ML ZrNCl/TaSe₂; ML-r2SCAN+rVV10 with HSE06 band edges (remark: this method failed a lab check); electron injection barrier: 1.0 eV
ML phosphorene/Ir(111); ML-r2SCAN+rVV10 with HSE06 band edges (remark: this method failed a lab check); electron injection barrier: 0.4 eV
ML antimonene/TiSe₂; ML-r2SCAN+rVV10 with HSE06 band edges (remark: this method failed a lab check); electron injection barrier: 1.6 eV
ML ZrNCl/NiSi₂(110); ML-r2SCAN+rVV10 with HSE06 band edges (remark: this method failed a lab check); electron injection barrier: 0.3 eV
ML ZrSe₃/Ag(100); ML-r2SCAN+rVV10 with HSE06 band edges (remark: this method failed a lab check); electron injection barrier: 0.3 eV
monolayer WSe2 on NiSi2(111); ML-r2SCAN+rVV10 with HSE06 band edges (remark: this method failed a lab check); electron injection barrier: 0.9 eV
ML GaS/Y(0001); ML-r2SCAN+rVV10 with HSE06 band edges (remark: this method failed a lab check); electron injection barrier: 1.6 eV
ML WSi₂N₄/Ru(101̄1); ML-r2SCAN+rVV10 with HSE06 band edges (remark: this method failed a lab check); electron injection barrier: 0.6 eV
ML GaTe/CoSi₂(110); ML-r2SCAN+rVV10 with HSE06 band edges (remark: this method failed a lab check); electron injection barrier: 0.6 eV
monolayer ZrNCl on Co(0001); ML-r2SCAN+rVV10 with HSE06 band edges (remark: this method failed a lab check); electron injection barrier: 0.2 eV
monolayer PtSe2 on Au(100); ML-r2SCAN+rVV10 with HSE06 band edges (remark: this method failed a lab check); electron injection barrier: 0.9 eV
monolayer PbI2 on Cu(111); ML-r2SCAN+rVV10 with HSE06 band edges (remark: this method failed a lab check); electron injection barrier: -0.1 eV
monolayer MoTe2 on In(101); ML-r2SCAN+rVV10 with HSE06 band edges (remark: this method failed a lab check); electron injection barrier: 0.4 eV
ML Bi₂Se₃/ZrSiSe; ML-r2SCAN+rVV10 with HSE06 band edges (remark: this method failed a lab check); electron injection barrier: -0.4 eV
ML α-In₂Se₃ (octahedral In down)/V(110); ML-r2SCAN+rVV10 with HSE06 band edges (remark: this method failed a lab check); electron injection barrier: 0.4 eV
ML GaS/VN(100); ML-r2SCAN+rVV10 with HSE06 band edges (remark: this method failed a lab check); electron injection barrier: 0.4 eV